Estimated by a model fitted to DFT

ML-predicted HSE06 run on 4H-SiC, one Cd atom in place of a host C atom next to the Ga_Si substitutional defect (remark: shallow levels aren't counted) finished: ε(-1/-2) referenced to the valence band edge = 2.14 eV
surrogate HSE06 run on β-Ga2O3, Li_Ga-Sc_Ga pair (remark: shallow levels aren't counted) finished: transition level above valence band (-1/-2) = 1.64 eV
surrogate HSE06 run on tetragonal SrTiO3 (I4/mcm), one I atom in place of a host O atom and the W-on-Ti substitution on neighbouring sites (remark: shallow levels aren't counted) finished: ε(+3/+2) − E_V = 2.91 eV
ML-HSE06 run on monoclinic HfO2, substitutional K on the Hf sublattice next to a N interstitial (remark: shallow levels aren't counted) finished: -2/-4 charge-state transition energy above the VBM = 3.52 eV